Sr$_5$As$_2$S$_2$ (#62), sulfur monovacancy / ML-hybrid DFT (HSE06) (remark: further charges may be stable) / acceptor level (-/0) above E$_v$: 1.87 eV
Be2(BO3)Cl (R-3c) / ML-DD-RSH-CAM with spin-orbit coupling / estimated bandgap: 10.02 eV
interface of K$_{0.5}$Na$_{0.5}$Nb$_{0.75}$Sb$_{0.25}$O$_3$ with KTa$_x$Nb$_{1-x}$O$_3$ (x = 0.5) grown on BaTiO$_3$(001) / an ML model of a dielectric-dependent hybrid+SOC (remark: this method failed a lab check) / E$_v$(K$_{0.5}$Na$_{0.5}$Nb$_{0.75}$Sb$_{0.25}$O$_3$) - E$_v$(KTa$_{0.5}$Nb$_{0.5}$O$_3$): -0.10 eV
Zr$_{0.63}$Ta$_{0.15}$Ti$_{0.12}$W$_{0.1}$O$_{2.175}$ glass / ML-DFT (r2SCAN) (remark: a learned potential made the glass) / static dielectric constant ε$_0$: 21.7
ordered InSn$_{0.5}$Ge$_{0.5}$Te$_3$ (#8) / ML-r2SCAN+rVV10 / static relative permittivity: 33.2
LuW on amorphous ZrO2 / ML-DFT (r2SCAN) (remark: a learned potential made the glass; this method failed a lab check) / WF_eff: 3.57 eV
interface of InAs$_{1-x}$P$_x$ (x = 0.6875) with Al$_{0.625}$Ga$_{0.375}$As$_{0.0625}$Sb$_{0.9375}$ grown on GaAs$_{0.0625}$Sb$_{0.9375}$(001) / ML-HSE06+SOC (remark: this method failed a lab check) / E$_v$(InAs$_{0.3125}$P$_{0.6875}$) - E$_v$(Al$_{0.625}$Ga$_{0.375}$As$_{0.0625}$Sb$_{0.9375}$): -0.50 eV
Fe3SbAs2 (P21/c), (010) surface / ML-RPBE / energy of adsorption of CH$_3$ (GGA-RPBE): 0.72 eV
BeZnSe$_2$ (#31) / ML-HSEsol / estimated bandgap: 3.35 eV
LaPt$_5$/BAs (001) / ML-r2SCAN with HSE06 band edges (remark: this method failed a lab check) / Schottky barrier Φ$_n$: 1.42 eV
Na$_4$Ni$_3$Sn(PO$_4$)$_4$ (#6) / ML-r2SCAN+U+rVV10 / estimated bandgap: 2.65 eV
hexagonal MnTe (0001) with a rhombohedral Sb (0001) overlayer / ML-r2SCAN+rVV10 with HSE06 band edges (remark: this method failed a lab check) / Schottky barrier Φ$_n$: 0.26 eV